Machine-learning estimates

Calculations on trigonal Pb2SnO6 (space group P-31m) with ML-HSE06 hybrid DFT yield a predicted energy band gap of 1.02 eV.